Estimated by a model fitted to DFT

Cr(100) deposited on Bi4Te3(10-11) / ML-predicted r2SCAN+rVV10 (remark: this method failed a lab check: work of separation) / W_sep 1.64 J/m^2
P63/mmc CuAlO2(10-10) on Fd-3m MgAl2O4(100) / ML-predicted r2SCAN+rVV10 / W_sep 1.63 J/m^2